Learned estimates of DFT results for materials that may not exist (not simulated directly):

- YNi3/β-Ga2O3 (100): ML-r2SCAN energy per unit interface area -2.63 J m⁻²
- Ru2Si/ZnSe (001): ML-r2SCAN energy per unit interface area 1.41 J m⁻²
- Er/BeTe (001): ML-r2SCAN energy per unit interface area -1.39 J m⁻²
- NbRh3/diamond (110): ML-r2SCAN energy per unit interface area 4.29 J m⁻²
- PdSn4/c-BN (001): ML-r2SCAN energy per unit interface area 4.60 J m⁻²
- ScB2/Si (100): ML-r2SCAN energy per unit interface area 1.48 J m⁻²
- RuAl/ZnTe (001): ML-r2SCAN energy per unit interface area 1.07 J m⁻²
- NbRh on CdS(10-10): ML-r2SCAN energy per unit interface area 0.41 J m⁻²
- Y3Si5/AlAs (110): ML-r2SCAN energy per unit interface area 0.11 J m⁻²
- Re2P on CdTe(001): ML-r2SCAN energy per unit interface area 1.51 J m⁻²
- V3Sn/ZnS (110): ML-r2SCAN energy per unit interface area 0.70 J m⁻²
- Ag/AlGaN2 (10-10): ML-r2SCAN energy per unit interface area 2.09 J m⁻²
- V2B3/BeTe (001): ML-r2SCAN energy per unit interface area 2.18 J m⁻²
- Hf/c-BN (110): ML-r2SCAN energy per unit interface area 1.33 J m⁻²
- RhIn/ZnS (001): ML-r2SCAN energy per unit interface area 0.99 J m⁻²
- LaS/AlGaN2 (0001): ML-r2SCAN energy per unit interface area 1.20 J m⁻²
- ScPd2Ga on O-terminated diamond(111): ML-r2SCAN energy per unit interface area -5.28 J m⁻²
- V3Si/InGaP2 (001): ML-r2SCAN energy per unit interface area 0.23 J m⁻²
- ScGa2/CdTe (001): ML-r2SCAN energy per unit interface area 0.26 J m⁻²
- TaRu/ZnSe (110): ML-r2SCAN energy per unit interface area 0.76 J m⁻²
- CoSi/AlGaSb2 (110): ML-r2SCAN energy per unit interface area 1.46 J m⁻²
- Ca2In/ZnSe (001): ML-r2SCAN energy per unit interface area -2.28 J m⁻²
- ErAs/AlGaN2 (000-1): ML-r2SCAN energy per unit interface area 1.62 J m⁻²
- TaB/Si (100), with interfacial Pd: ML-r2SCAN energy per unit interface area 1.58 J m⁻²